Machine-learning estimates, not calculations

- LuRh2(110) with an Ag(110) overlayer: ML-estimated r2SCAN+rVV10 work of separation 3.12 J m⁻²
- YSe(100) with an YGe3(001) overlayer: ML-estimated r2SCAN+rVV10 work of separation 1.57 J m⁻²
- ferroelectric orthorhombic HfO2(100) with a Li(100) overlayer: ML-estimated r2SCAN+rVV10 (remark: this method failed a lab check: work of separation) work of separation 1.47 J m⁻²
- ZrRu(111) with a Li(110) overlayer: ML-estimated r2SCAN+rVV10 work of separation 2.58 J m⁻²
- P63/mmc Be(0001) on F-43m ZnTe(100): ML-estimated r2SCAN+rVV10 (remark: this method failed a lab check: work of separation) work of separation 0.82 J m⁻²
- RuAl(110) with an AlB2-type YSi2(11-20) overlayer: ML-estimated r2SCAN+rVV10 work of separation 3.42 J m⁻²
- ScB12(110) with a β-W(110) overlayer: ML-estimated r2SCAN+rVV10 work of separation 5.63 J m⁻²
- Fm-3m CaO(100) on P-31m Li2ZrF6(10-10): ML-estimated r2SCAN+rVV10 work of separation 0.75 J m⁻²